La4Cr21Te29S3 (space group R3m) / ML-r2SCAN+rVV10 / volume-specific absorption cross-section σ_abs/V of a small sphere in H₂O (700–1350 nm) 3.85 μm²/μm³
SmNiGa3C (space group I-42m) / ML-r²SCAN / electronic DOS g(EF) 0.324 per eV per atom
LaMg6Sn2IrAu3 (space group P-3m1) / ML-r²SCAN / minimum plasma frequency 2.34 eV
Ba5Sb3Cl (space group P63/mcm) / ML-HSE06 / predicted minimum direct band gap with spin-orbit coupling 0.85 eV
Pd3PtSb (space group C2/m) / ML-r²SCAN / minimum plasma frequency 3.77 eV
SrIn3Bi2 (space group C2/m) / ML-r2SCAN+rVV10 / minimum plasma frequency 2.19 eV
YAsS4 (space group P21/m) / ML-r²SCAN / below-gap reflectance 0.164
CdTe–Hg0.375Cd0.625S0.3125Te0.6875 heterointerface on CdS0.5Te0.5(001) / ML-HSE06+SOC / predicted band gap of the first layer 1.17 eV
CeZr2N4 (space group Pbam) / ML-r2SCAN shifted to the HSE06 gap / n(589 nm) 3.64
ZnInCu2 (space group P4/mmm) / ML-r²SCAN / ε″ (interband, 1 eV) 21.2
LaCaAu4 (space group P6/mmm) / ML-r²SCAN / minimum plasma frequency 3.92 eV
AlTe4As3P4Se4 (space group R3) / ML-r2SCAN+rVV10 / cohesion energy 3.08 eV per atom